ML estimates for possibly hypothetical materials.

amorphous Si40Nb39Ge21 oxide by ML-r2SCAN with HSE06's shift (remark: a learned potential made the glass; this method failed a lab check) => predicted E_g (Tauc) 4.69 eV
Ta6Mn2V3Pd4 (I4/mmm) by ML-r2SCAN+rVV10 => B_0 196 GPa
Os(0001)/MoO3(100) by ML-r2SCAN+rVV10 with HSE06 band edges => Schottky barrier to the conduction band 0.40 eV
rhombohedral Au2PbCs2O5 (#146) by ML-HSEsol => predicted bandgap 2.72 eV
AgBiHfS4 (P-1) by ML-r²SCAN => ε(0) 34.9
orthorhombic NbHoO3 (#46), neutral vacant O site (Va_O), O-rich by ML-r²SCAN => E_form 6.12 eV
monoclinic Sn3Lu4S12 (#14) by ML-HSE => predicted bandgap 2.35 eV
Bi(0001) on Si-ended W5Si3(110) (W5Si3 structure) by ML-r2SCAN+rVV10 (remark: this method failed a lab check) => work of separation W_sep 0.84 J/m^2
amorphous Fe-Co-B (26 at.% Co and 16 at.% B, balance Fe) by ML-r²SCAN (remark: a learned potential made the glass) => energy of formation from the elements 0.03 eV/atom
monoclinic SrGeS3 (#14), antisite S on the Ge sublattice (S_Ge) by ML-r2SCAN with HSE06 band edges (remark: further charges may be stable) => (+/0) level relative to the valence band maximum 0.99 eV
trigonal Al11Ni12Si (#143) by ML-r²SCAN => rigidity modulus 96 GPa
R-3m SrSn2As2(0001) on P-4m2 InGaP2(100) [zincblende (110)] by ML-r2SCAN+rVV10 (remark: this method failed a lab check) => work of separation W_sep 0.44 J/m^2
Fm-3m Rh2P(100) on Fd-3m Si(111) by ML-r2SCAN+rVV10 with HSE06 band edges (remark: this method failed a lab check) => Schottky barrier to the conduction band 0.51 eV
orthorhombic Ga4MgBa3 (#59) by ML-HSE => predicted bandgap 0.00 eV
amorphous gallium hafnium oxide (Hf/(Ga+Hf) = 0.38) by ML-r2SCAN+rVV10 (remark: a learned potential made the glass) => E 125 GPa
cubic Hf3MnBa4O12 (#229) by ML-r²SCAN => ΔH_f -3.37 eV/atom
hexagonal Cu3Sr (#194) by ML-r²SCAN => orientation-averaged linear expansion coefficient α(300 K) 17.8 10⁻⁶/K
film of AgTcO4(001) [I4_1/a] on SnO(001) [P4/nmm] by ML-r2SCAN+rVV10 (remark: this method failed a lab check) => work of separation W_sep 0.66 J/m^2
amorphous silicon tantalum lanthanum boron oxide (Ta/(Si+Ta+La+B) = 0.13, La/(Si+Ta+La+B) = 0.12, B/(Si+Ta+La+B) = 0.07) by ML-r2SCAN+rVV10 (remark: a learned potential made the glass) => energy of formation from the elements -3.04 eV/atom
AlAs0.8125Sb0.1875/InP0.75Sb0.25 on In0.35Ga0.65As(001) by ML-HSE06+SOC (remark: this method failed a lab check) => conduction band offset E_c(InP0.75Sb0.25) − E_c(AlAs0.8125Sb0.1875) -0.45 eV
BaSrTi2O6(100) [I4mm] [perovskite (110)] covered by AuZn(100) [Pm-3m] by ML-r2SCAN+rVV10 with HSE06 band edges (remark: this method failed a lab check) => Schottky barrier to the conduction band 0.09 eV
monoclinic AlCuOS (010) surface (#14) by an ML model of the study of adsorption in HSE06+D4 (starting from r2SCAN's structures) => hydrogen adsorption energy E_ads at the HSE06-D4 level 0.79 eV
triclinic C5H8N4O6 (#2) by ML-HSE => high-frequency dielectric constant 2.68
tetragonal Bi2Co6Mg7O19 (#87) by ML-r2SCAN+U => predicted bandgap 1.50 eV
trigonal IrRuCaP2 (01-12) surface (#154) by ML-r²SCAN => work function 4.23 eV
monoclinic AuFeY4 (#15) by ML-GGA-PBEsol => rigidity modulus 18.3 GPa
monoclinic ZnSc4C3P2 (#5) by ML-r²SCAN => B_0 119 GPa
monoclinic TaIrO4 (#14) by ML-HSE => predicted bandgap 2.21 eV
triclinic NbCuO3F (#2) by ML-r2SCAN+U => predicted bandgap 2.57 eV
triclinic La2SiO4I2 (#2) by ML-r²SCAN => isotropic average of the lattice thermal conductivity tensor at 300 K without isotopic disorder (phonon Boltzmann equation, r2SCAN meta-GGA) 1.34 W m⁻¹ K⁻¹
ZnWO4(010) [P2/c] covered by MnPt(001) [P4/mmm] by ML-r2SCAN+rVV10 with HSE06 band edges (remark: this method failed a lab check) => Schottky barrier to the conduction band 0.29 eV
monoclinic SnCu2Ba2 (100) surface (#15) by ML-r²SCAN => specific surface energy 0.52 J/m^2